compound, symmetry, theory, estimated band gap [eV]
LuPoBr, #2, ML-r2SCAN, 1.53
Ba12LiAl2Ga, #160, ML-r2SCAN, 0.00